{"formula": "CuIn₄TeS₈", "sg": "#160", "xc": "ML-r²SCAN", "remark": "without LO-TO splitting", "highest phonon wavenumber at q = 0 (without LO–TO splitting) [cm⁻¹]": 335}
{"formula": "La₃CuSnSe₇", "sg": "#173", "case": "antimony-on-tin substitution", "xc": "ML-HSE", "remark": "further charges may be stable", "(0/+) level relative to the valence band maximum [eV]": 1.1}
{"formula": "Al₃Si₃₃BC₃₆", "sg": "#8", "xc": "ML-r²SCAN", "high-frequency dielectric constant ε∞ (r2SCAN)": 6.5}
{"formula": "CdSe(112̄0) [P6₃mc] grown on CdSe(110) [F4̄3m]", "xc": "ML-r²SCAN+rVV10 with HSE06 band edges", "valence band offset Ev(film) − Ev(substrate) [eV]": 0.0}
{"formula": "1L GeS/Al(111) interface", "xc": "ML-r²SCAN+rVV10 with HSE06 band edges", "remark": "this method failed a lab check", "barrier height ΦBn [eV]": 0.9}
{"formula": "amorphous B–Si–K–O (21.5 at.% B, 13.8 at.% Si, 3.1 at.% K and 61.5 at.% O)", "xc": "ML-r²SCAN+rVV10", "remark": "a learned potential made the glass", "density [g cm⁻³]": 2.0}
{"formula": "VIr₃ contact to diamond(100)", "xc": "ML-r²SCAN with HSE06 band edges", "remark": "this method failed a lab check", "barrier height ΦBn [eV]": 4.3}
{"formula": "InSb(110) [F4̄3m] with a TaC(100) [Fm3̄m] overlayer", "xc": "ML-r²SCAN+rVV10", "remark": "this method failed a lab check", "work of interfacial separation [J/m²]": 0.8}
{"formula": "Ra₆Pt₂Te", "sg": "#12", "case": "(101̄) surface", "xc": "ML-r²SCAN", "WF [eV]": 2.3}
{"formula": "amorphous Si–Ta–O–N (23.1 at.% Si, 10.4 at.% Ta, 55.2 at.% O and 11.3 at.% N)", "xc": "ML-r²SCAN", "remark": "a learned potential made the glass", "predicted band gap including tail states [eV]": 2.7}
{"formula": "Ba₃CaAg₂Te₃S₄", "sg": "#2", "xc": "ML-r²SCAN", "G-modulus [GPa]": 17}
{"formula": "crystalline W₃Cr deposited on HfO₂, interfacial oxygen 7 nm⁻²", "xc": "ML-r²SCAN", "remark": "a learned potential made the glass", "work of separation with slabs frozen at the interface geometry [J/m²]": 2.7}
{"formula": "K(110) [Im3̄m] with an Au(111) [Fm3̄m] overlayer", "xc": "ML-r²SCAN+rVV10", "remark": "this method failed a lab check", "work of interfacial separation [J/m²]": 1.3}
{"formula": "disodium sulfide", "sg": "#225", "case": "nitrogen-on-sulfur substitution", "xc": "ML-r²SCAN with HSE06 band edges", "remark": "further charges may be stable", "(−/0) level relative to the valence band maximum [eV]": 2.8}
{"formula": "LiCrInI₄O₁₅", "sg": "#62", "case": "evaluated at temperature T = 300 K", "xc": "ML-r²SCAN+rVV10", "lattice thermal conductivity κl in the absence of isotopic disorder [W m-1 K-1]": 1.5}
{"formula": "Ca₂BeO₃", "sg": "#44", "case": "(100) surface, from the bulk band edges", "xc": "ML-r²SCAN", "VBM depth below vacuum [eV]": 4.4}
{"formula": "K₂TlCsF₆", "sg": "#146", "xc": "ML-HSE", "predicted bandgap energy [eV]": 5.6}
{"formula": "Zr6WGa2", "sg": "P-62m", "xc": "ML-r²SCAN, quasi-harmonic to first order", "direction-averaged linear expansion coefficient αL(300 K) computed with the r2SCAN functional [ppm/°C]": 8}
{"formula": "manganese metal", "sg": "#194", "xc": "ML-HSE", "predicted bandgap energy [eV]": 0.0}
{"formula": "Pt₃Sn(111) on an Y₂SiO₅(001) substrate", "xc": "ML-r²SCAN+rVV10 with HSE06 band edges", "barrier height ΦBn [eV]": 3.9}
{"formula": "NbO(110) [Pm3̄m] with a Sn(100) [I4₁/amd] overlayer, fit 3", "xc": "ML-r²SCAN+rVV10", "remark": "this method failed a lab check", "work of interfacial separation [J/m²]": 1.7}
{"formula": "HfMgZnO₄", "sg": "#1", "xc": "ML-r²SCAN+U", "average electron effective mass [m_e]": 0.4}
{"formula": "Sc₃CoC₄ contact to AlP(110)", "xc": "ML-r²SCAN with HSE06 band edges", "remark": "this method failed a lab check", "barrier height ΦBn [eV]": 0.5}
{"formula": "monolayer PdS2 on Ni(111)", "xc": "ML-r²SCAN+rVV10 with HSE06 band edges", "remark": "this method failed a lab check", "barrier height ΦBn [eV]": 0.8}